These calculated values have been blurred a little, so none is exact.

Note that the approximate HSE06 relative energy (In site in the 2nd atomic layer of In0.5Ga0.5As vs. main interface site) for germanium incorporated on aluminum, gallium or indium sites at the interface between In0.5Al0.5As and the In0.5Ga0.5As(001) substrate (1.44×10¹⁴ atoms/cm²) is 0.0 eV.
The approximate r2SCAN number for the three-dimensional migration energy of interstitial Ti (Ti(i)) diffusion in CdTe (2+ charge state, unpaired electrons: 2) is 0.97 eV.
For reference, the approximate HSE06 + spin-orbit coupling electron injection barrier shift for C in a void of the film (site 1, with no as neighbours) at a contact of amorphous Ti0.50Si0.50 on Si, sample 12 is -0.21 eV.
Next is AlInAs2(112) (P-4m2) [zincblende (110)] covered by LuPd(110) (Pm-3m) (remark: this method failed a lab check: a barrier's change between two metals on one substrate), where approximate r²SCAN+rVV10 with HSE06 band edges puts the electron injection barrier at about -0.10 eV.
We report the approximate r2SCAN migration energy barrier Em parallel to the (0 0 1) plane for vacancy-assisted diffusion of substitutional Cu on Ti sites in hcp Ti (P6_3/mmc, no. 194) as 0.58 eV.
[approximate r2SCAN] The upper limit of the migration energy for three-dimensional diffusion for interstitial Ge (Ge(i)) diffusion in MgO (neutral charge state) is 0.66 eV.
Question: For F on O's site next to Sr on Hf's site in HfO2 (Pca21), what is the association energy (positive = bound) for neutral pair from neutral constituents in approximate HSE06? Answer: 5.52 eV.
